Rough figures, taken from calculations and perturbed at random

approximate r2SCAN gives interstitial chlorine diffusion in GaAs (F-43m) (zinc-blende, charge +1) a migration energy (in all three dimensions) of 1.21 eV.
approximate r2SCAN predicts that the +2 state of interstitial Ag in rhombohedral LiTaO3 (unpaired electrons: 1) has a migration barrier (within the (0 0 1) plane) of 1.71 eV.
approximate HSE06 predicts that a Ca atom occupying a Zr site paired with Ti replacing a Zr atom in monoclinic ZrO2 has a ε(-2/-3) − E_V of 3.82 eV.
approximate HSE06 predicts that interstitial Li beside a vacancy on the Si site in α-quartz SiO2 (remark: v_Si(-3) may not be converged) has a binding energy (positive if they attract) (v_Si(-3) + Li_i(+1) → v_Si–Li_i(-2)) of 4.91 eV.
approximate HSE06 predicts that a nearest-neighbor pair of a vacant Ti site and a Nb_Ti substitution in tetragonal SrTiO3 (remark: sensitive to the host's soft mode; the perfect host can distort, which the reference lacks; the host may rearrange around Nb_Ti–v_Ti(+1); Nb_Ti–v_Ti can rearrange into a lower defect; the host may rearrange around v_Ti(0); v_Ti can rearrange into a lower defect) has an equilibrium binding energy at the host's own trapped hole's level of -0.1 eV.
approximate HSE06 gives Mg on Cd moving with a neighbouring V_Cd, q = -2 in CdTe (F-43m) (zinc-blende) a hopping barrier for long-range diffusion (in all three dimensions) of 1.35 eV.
approximate HSE06 gives a vacancy on the selenium site paired with a selenium vacancy in bulk 2H-WSe2 a binding energy (positive if they attract) (between neutral defects) of 0.93 eV.
approximate HSE06 gives interstitial C beside Cl replacing a C atom in 4H-SiC (remark: Cl_C–C_i(-1) has rearranged away from the named sites) a complex binding energy for total charge -1 of 3.4 eV.
approximate HSE06 predicts that the C_S-Ta_W pair in 2H-WS2 has a thermodynamic charge transition level (-1/-2) from the valence band of 1.7 eV.
approximate HSE06 predicts that a complex of C at a site normally held by O and Al occupying one In site at nearest-neighbour separation in bixbyite In2O3 (remark: Al_In–C_O(+6) may not be converged; C_O(+6) may not be converged) has a defect-pair binding energy for Al_In(0) + C_O(+6) → Al_In–C_O(+6) of 1.73 eV.
approximate HSE06 predicts that the Si monovacancy with a single H interstitial as its nearest neighbour in SiGe, ordered as zinc blende (the real alloy is random) has a -1/-2 level relative to the VBM of 0.71 eV.
approximate HSE06 gives the B_Si substitutional defect directly beside the N_O substitutional defect in hafnon (HfSiO4) (remark: B_Si–N_O(+4) has rearranged away from the named sites) an energy gain upon B_Si(0) + N_O(+4) → B_Si–N_O(+4) of 4.49 eV.